K3Rb2NaAg6I12 [Pm]
functional: ML-r2SCAN+rVV10
hole mass: 1.1 m_e

Ge solute in Cu at 650 K
functional: ML-DFT (r2SCAN)
free energy of segregation to grain boundaries: -0.4 eV

a-Ni-N-Ta (31 at.% N and 10 at.% Ta, balance Ni)
functional: ML-DFT (r2SCAN)
remark: a learned potential made the glass; the modulus is about 15% above a fully relaxed glass's
Young's modulus: 126 GPa

Ba0.5Ca0.5Zr0.75Ge0.25O3/KTa0.5Sb0.5O3 on SrTiO3(001)
functional: an ML model of a dielectric-dependent hybrid with spin–orbit coupling
remark: this method failed a lab check
hole barrier from the first layer into the second: 0.4 eV

ZnSnO3 [R-3], Sn-on-Zn antisite
functional: ML-DD-RSH-CAM
remark: further charges may be stable
transition level above valence band (+1/0): 4.6 eV

YZr3Ir2(010) slab [Pmc21]
functional: ML-RPBE
adsorption energy of H by RPBE: -0.8 eV

Cu-Ta amorphous alloy (35 at.% Ta, balance Cu, 2.861 g/cc)
functional: ML-DFT (r2SCAN)
remark: a learned potential made the glass
static dielectric constant: 18

CaMgSi2O6 [C2/c], N on the O site
functional: ML-r2SCAN with HSE06 band edges
remark: further charges may be stable
transition level above valence band (+1/0): 1.3 eV

C8H14O8 [P-1], interstitial O (O(i)) diffusion, ion charge: -2, path: the easiest
functional: ML-HSE06 on a learned potential's paths
migration barrier: 0.7 eV

Sc2Co8SiSn2B2 [I4/mmm]
functional: ML-DFT (r2SCAN)
predicted band gap: 0.0 eV

ZrO2 with a Pb3Ca overlayer
functional: ML-DFT (r2SCAN)
remark: a learned potential made the glass
unrelaxed work of separation: 1.5 J/m²

Cu2Ge2PdPt3 [I4/mmm]
functional: ML-revTPSS
formation energy: -0.3 eV per atom

CoSn2/AlGaAs2 (110)
functional: ML-DFT (r2SCAN)
interface energy: 0.8 J/m²

GaHf2O4 [Pmn21]
functional: ML-DFT (r2SCAN)
predicted band gap: 0.0 eV

GaAlAs2 [I-42d], As on Al's site
functional: ML-hybrid DFT (HSE06)
remark: further charges may be stable
transition level above valence band (0/-1): 2.0 eV

SrSm2PtO5 [P1], K on Sr's site, in the growth that favours it most
functional: ML-r2SCAN with HSE06 band edges
remark: further charges may be stable
formation energy with Fermi level in mid gap: -0.7 eV

CoSi2 (111)–1L GaTe interface
functional: ML-r2SCAN+rVV10 with HSE06 band edges
remark: this method failed a lab check
electron barrier: 1.3 eV

La4Tb6HgTe3Se4 [I4/m]
functional: ML-r2SCAN+rVV10
formation energy: -1.6 eV per atom

Ru2Cr(0001) slab [P-3m1]
functional: ML-DFT (r2SCAN)
work function: 4.6 eV

a-Te-Ge-Sb (14 at.% Ge and 14 at.% Sb, balance Te)
functional: ML-DFT (r2SCAN)
remark: a learned potential made the glass
static dielectric constant: 36

Ni5ZnO6 [C2/m]
functional: ML-hybrid DFT (HSE06)
electronic permittivity: 4.9

amorphous TiO2 on GaSb
functional: ML-r2SCAN with hybrid band edges
remark: a learned potential made the glass; this method failed a lab check
electron barrier: 0.7 eV

Sm2O2Te (103) [I4/mmm] grown on LaYO3 (100) [Pnma]
functional: ML-r2SCAN+rVV10 with HSE06 band edges
remark: 4f levels left out
valence offset (film less substrate): 2.5 eV

ZrIr3/ZnO (0001)
functional: ML-r2SCAN with HSE06 band edges
remark: this method failed a lab check
electron barrier: -0.7 eV